Estimated by a model fitted to DFT

| formula | functional | ideal work of separation [J/m2] |
|---|---|---|
| cubic LuS(100)/tetragonal Ti5Se4(110) | ML-predicted r2SCAN+rVV10 | 0.96 |